Estimates, from a fitted model

Columns: ML-estimated bulk modulus [GPa]; ML-estimated energy of formation [eV/atom]; ML-estimated melting temperature T_m [K]; ML-estimated Debye temperature Θ_D [K]
AgScSe2, 61 -1.2 1408 220
As4O15Ta2 [P-1], 49.0 -2.0 1385 360
Ta2Re3Ag5O18, 68 -1.6 1017 210
Sr3MnN, 36.7 -0.43 1137 220
Nb2GeO6, 130 -2.5 1547 460
Mg$_{0.6}$Mn$_{0.4}$Cr$_{2}$O$_{4}$, 198 -2.5 2315 600
Gd2 Li1 O6 Sb1, 126 -2.9 1998 420
NaNiH3, 61 -0.19 812 490
Au15 Si4, 132 -0.02 956 150
Y0.04Zr0.96O1.971, 183 -3.8 2619 570
Cr1 Cu12 Nb6 O30, 82 -1.8 1406 390
Nd1 S3 Tm1 [Pnma], 81 -2.4 1870 280
Er2 Ga1 Na3 O8 Zr1, 97 -3.0 1784 430
Ba2 Hf2 Mg1 O7, 148 -3.6 2345 440
Ca2 Ge2 Mg1 O7, 90 -2.7 1631 370
Cs1 Nb2 S7 Sc3 Te3, 33.8 -1.5 1492 220
Cr13 Nb1 O20 Se2, 180 -2.2 1975 560
H2 Mo1 Ni1 O5, 61 -1.5 1012 390
Ge7 Sn3, 65 0.03 784 290
KNaW$_{0.2}$Te$_{0.8}$H$_{6}$O$_{6}$ [P31c], 26.2 -1.3 640 320
Ce1 Cr1 Sb3, 77 -0.62 1336 210
B2 Ho1 Rh3 [P6/mmm], 228 -0.73 2230 480
Nb$_{2.4}$Zr$_{0.6}$Co$_{1.005}$O$_{6}$, 192 -2.6 1728 490
Co1 Eu1 Pt3, 153 -0.62 1725 220